Estimates, from a fitted model

The ML-estimated electron affinity of germanium monoxide (GeO) is 3.4 electron-volts.